Within ML-r2SCAN+rVV10, Bi3SbSe6 (R3m) is found to have a ΔH_f of -0.4 eV/atom.
Within ML-HSE06+D3, RbZnInSb2 (Pnma) is found to have a ΔH_f of -0.3 eV/atom.
BaSr10Te9As18 (Pmn21, no. 31) was studied in ML-r²SCAN, where its ΔH_f equals -1.0 eV/atom.
Within ML-r²SCAN, K4UO2(CO3)3 (P-3c1) is found to have a ΔH_f of -2.2 eV/atom.
Within ML-r²SCAN, Pr2ScGaO6 (P21/c, no. 14) is found to have a ΔH_f of -3.4 eV/atom.
Ba20Sc14As14O19 (P4/mmm, no. 123) was studied in ML-PBEsol, where its ΔH_f equals -2.3 eV/atom.
Al4Co2Au5 (P2/m, no. 10) was studied in ML-r2SCAN+rVV10, where its ΔH_f equals -0.3 eV/atom.
Y5Cu4Zr10N20 (C2/m, no. 12) was studied in ML-r²SCAN, where its ΔH_f equals -1.5 eV/atom.